Compound, Symmetry, System, Functional, Antisite pair formation energy (nearby sites) [eV]
ScPtGaAl, Cmc21, "Pt and Sc on each other's sites, charge: 0", ML-r²SCAN, 3.07